These calculated values have been blurred a little, so none is exact

## SiC [F-43m], N migration by the interstitial mechanism, 3C, charge +1, unpaired electrons: 2
approximate DFT-HSE06 results
remark: If the spin changes on the way, to 0 unpaired electrons, the barrier in r2SCAN could be as low as 1.42 eV; If the spin changes on the way, to 0 unpaired electrons, the barrier in HSE06 could be as low as 1.19 eV
migration barrier (in all three dimensions): 2.9 eV